Estimated by a model fitted to DFT

monoclinic HfO2, substitutional I on the O site paired with the O interstitial at nearest-neighbour distance
functional: ML-estimated HSE06
remark: shallow levels aren't counted
distance of the -1/-3 level below the conduction band: 0.26 eV

low quartz (SiO2), Cu at an interstitial site immediately neighbouring an empty O lattice site
functional: ML-predicted HSE06
remark: shallow levels aren't counted
0/-1 thermodynamic level below the CBM: 1.65 eV